# Neural-network predictions for real and hypothetical materials (not calculations)

When Tm$_{3}$Mg$_{3}$Cr$_{3}$N$_{8}$ [I$\bar{4}$2d] is calculated with ML-DFT-r2SCAN, the λ at the reflectance dip is 553 nm.
We ran ML-DFT-r2SCAN on Y4NiZn12 [Im-3m] and found that its λ at the reflectance dip is 484 nm.
When CaLaPd$_{4}$ [F$\bar{4}$3m] is calculated with ML-DFT-r2SCAN, the λ at the reflectance dip is 485 nm.
We ran ML-DFT-r2SCAN on Ca$_{3}$Sc$_{3}$V$_{6}$Ru$_{6}$W$_{2}$Au$_{6}$ [C2/m] and found that its λ at the reflectance dip is 514 nm.
We ran ML-DFT-r2SCAN on ScTiZn$_{2}$Ni$_{8}$ [P4/mmm] and found that its λ at the reflectance dip is 454 nm.
When Y2Cu2Zn15 [R-3m] is calculated with ML-DFT-r2SCAN, the λ at the reflectance dip is 545 nm.
When MnRuSe$_{2}$ [P$\bar{4}$m2] is calculated with ML-r²SCAN+rVV10, the λ at the reflectance dip is 493 nm.
We ran ML-DFT-r2SCAN on Sn4RhPt [P21/m] and found that its λ at the reflectance dip is 571 nm.
We ran ML-DFT-r2SCAN on Y$_{6}$SiSe$_{5}$ [C2/m] and found that its λ at the reflectance dip is 608 nm.
We ran ML-DFT-r2SCAN on Er$_{3}$Pt$_{4}$Sn$_{4}$ [C2/m] and found that its λ at the reflectance dip is 493 nm.
When Ni$_{2}$TiSn [Pmmm] is calculated with ML-DFT-r2SCAN, the λ at the reflectance dip is 579 nm.
When Sc$_{8}$Ti$_{2}$In$_{2}$IrRu$_{2}$Au [Cm] is calculated with ML-DFT-r2SCAN, the λ at the reflectance dip is 469 nm.
We ran ML-DFT-r2SCAN on Y$_{2}$Sc$_{2}$Sn$_{2}$C [I4/mmm] and found that its λ at the reflectance dip is 444 nm.
When Rh2PtAl [I4/mmm] is calculated with ML-DFT-r2SCAN, the λ at the reflectance dip is 618 nm.
We ran ML-DFT-r2SCAN on ytterbium ruthenate pyrochlore and found that its λ at the reflectance dip is 525 nm.
When SrPtAs [P2$_{1}$3] is calculated with ML-DFT-r2SCAN, the λ at the reflectance dip is 612 nm.
We ran ML-r²SCAN+rVV10 on Sr$_{2}$AsGaN [P2$_{1}$/m] and found that its λ at the reflectance dip is 600 nm.
We ran ML-DFT-r2SCAN on Ru$_{2}$HfAl [I4/mmm] and found that its λ at the reflectance dip is 524 nm.
We ran ML-DFT-r2SCAN on Ta2SiGe [C2/m] and found that its λ at the reflectance dip is 463 nm.
We ran ML-DFT-r2SCAN on Sr$_{3}$AgSn$_{3}$ [C2/m] and found that its λ at the reflectance dip is 584 nm.
When Ba$_{2}$MgGa$_{4}$Ge$_{3}$ [P2/m] is calculated with ML-DFT-r2SCAN, the λ at the reflectance dip is 555 nm.
When Y$_{2}$IrSn [Amm2] is calculated with ML-DFT-r2SCAN, the λ at the reflectance dip is 476 nm.
We ran ML-DFT-r2SCAN on La$_{2}$Ni$_{4}$SnP$_{3}$ [P$\bar{4}$m2] and found that its λ at the reflectance dip is 540 nm.
We ran ML-DFT-r2SCAN on Ca$_{2}$Cu$_{16}$SnP$_{11}$ [I4/m] and found that its λ at the reflectance dip is 556 nm.